Output of a DFT surrogate for materials that may not exist (not simulated directly):

amorphous Si72Ca28 oxynitride with 35% N / ML-r²SCAN with HSE06's shift (remark: a learned potential made the glass; this method failed a lab check) / predicted Tauc band gap: 5.37 eV
crystalline AlV on amorphous SiO2 / ML-DFT-r2SCAN (remark: a learned potential made the glass; this method failed a lab check) / effective metal work function: 3.96 eV
ZrNi2Si2 in contact with ZnTe (110) / ML-r²SCAN with HSE06 band edges (remark: this method failed a lab check) / electron barrier height: 1.13 eV
amorphous Zr62H26W12 at 1.968 g/cm³ / ML-r²SCAN+rVV10 (remark: a learned potential made the glass) / formation energy per atom: -0.11 eV per atom
AlNi3Mg2 (No. 65) / ML-DFT-r2SCAN / heat of formation: -0.31 eV per atom
AlAs0.625Sb0.375/Al0.0625Ga0.9375As0.75Sb0.25, (001) orientation, at the in-plane lattice constant of InP / ML-HSE06 + SOC (remark: this method failed a lab check) / conduction band offset E_c(Al0.0625Ga0.9375As0.75Sb0.25) − E_c(AlAs0.625Sb0.375): -0.45 eV
Co2Ba6O (No. 14) / ML-r²SCAN+rVV10 / bulk modulus: 15.7 GPa
V2Co2SrO8 (No. 110) / ML-r²SCAN+U / effective mass of a hole (m*_h): 11.6 m_e